Neural-network predictions for possibly hypothetical materials (not simulated directly).

At the ML-r²SCANh level, MgGaAlSiAs4 [#82] shows an electronic contribution to the dielectric constant of 9.

At the ML-r²SCAN level, Sr2Nb2O7 [C2/m] shows an electronic contribution to the dielectric constant of 3.2.

At the ML-r²SCAN level, the radium magnesium molybdenum oxide Ra2MgMo7O16 [#14] shows an optical dielectric constant calculated with r2SCAN of 6.8.

According to ML-r²SCAN, Ba3NiO4 [Pbam] has an electronic contribution to the dielectric constant of 4.6.

At the ML-HSE06 level, Cu(BrO3)(OH) [#62] shows an electronic contribution to the dielectric constant of 3.4.

At the ML-r²SCAN level, Ca(O3)2 [#70] shows an electronic contribution to the dielectric constant of 3.5.

At the ML-r²SCAN level, YIn5Pb3MoO18 [#1] shows an optical dielectric constant calculated with r2SCAN of 5.5.

At the ML-HSE06 level, Ba3CaC2O6 [P-3m1] shows an electronic contribution to the dielectric constant of 3.2.

At the ML-r²SCAN level, Sr7Ga2Se3F23 [#12] shows an electronic contribution to the dielectric constant of 2.7.

At the ML-HSE06 level, RbIn(CO3)2 [#148] shows an electronic contribution to the dielectric constant of 2.5.

At the ML-r²SCAN level, MgHfGe3O9 [#2] shows an optical dielectric constant calculated with r2SCAN of 3.8.

At the ML-r²SCAN level, the lithium scandium chloride Li3ScCl6 [#5] shows an electronic contribution to the dielectric constant of 3.0.

According to ML-HSE06, CsSr3HfSbO8 [#62] has an electronic contribution to the dielectric constant of 3.4.

At the ML-r²SCAN+U and HSE06 level, Ti3Si2O9 [#15] shows an electronic contribution to the dielectric constant of 4.1.

According to ML-HSE06, CoPSe [Pca21] has an electronic contribution to the dielectric constant of 16.

According to ML-HSE06, K2CoF6 [Fm-3m] has an electronic contribution to the dielectric constant of 2.2.

At the ML-HSE06 level, Ba3Y2O5F2 [#139] shows an electronic contribution to the dielectric constant of 3.3.

According to ML-r²SCAN, Rb2Tm2Fe2P4O16(OH)2 [#2] has an optical dielectric constant calculated with r2SCAN of 3.1.

According to ML-r²SCAN, CrAsSeS2 [#26] has an optical dielectric constant calculated with r2SCAN of 11.

At the ML-r²SCAN level, Tl4Sr8RhNb10ReO40 [P4/m] shows an electronic contribution to the dielectric constant of 5.3.

At the ML-HSE06 level, the lutetium rhodium oxide LuRhO3 [#161] shows an electronic contribution to the dielectric constant of 6.3.

According to ML-r²SCAN, Hf2ZrFe3O3F15 [#160] has an optical dielectric constant calculated with r2SCAN of 2.9.

According to ML-r²SCAN, Ba2SnS4 [I-4] has an optical dielectric constant calculated with r2SCAN of 5.0.

At the ML-r²SCAN level, the silver magnesium thulium sulfide AgMg2TmS4 [#29] shows an optical dielectric constant calculated with r2SCAN of 5.4.

According to ML-r²SCAN, Tl2PbCl4 [Pbam] has an optical dielectric constant calculated with r2SCAN of 4.1.

According to ML-r²SCAN+U and HSE06, the tin molybdenum oxide SnMoO4 [#15] has an electronic contribution to the dielectric constant of 5.4.

At the ML-r²SCAN level, ZnInSbTe [#160] shows an optical dielectric constant calculated with r2SCAN of 11.

At the ML-r²SCAN level, AgCaBr2Cl [Pnma] shows an optical dielectric constant calculated with r2SCAN of 3.4.

According to ML-HSE06, RbAg3S2 [Fd-3m] has an electronic contribution to the dielectric constant of 4.8.

At the ML-HSE06 level, the gadolinium bismuth oxide Gd3BiO6 [#2] shows an electronic contribution to the dielectric constant of 4.1.

At the ML-HSE06 level, Ca5Ta4O15 [P321] shows an electronic contribution to the dielectric constant of 3.9.

At the ML-HSE06 level, In2SiSe [#122] shows an electronic contribution to the dielectric constant of 10.